Machine-learning estimates for real and hypothetical materials (not simulated directly)

Re(0001) on Sr-ended SrHfO3(010) (orthorhombic perovskite structure) by ML-r²SCAN+rVV10 (remark: this method failed a lab check) => work of separation 1.0 J/m²
MgCrP4O12 (#15) by ML-DFT-HSE06 => estimated band gap 3.9 eV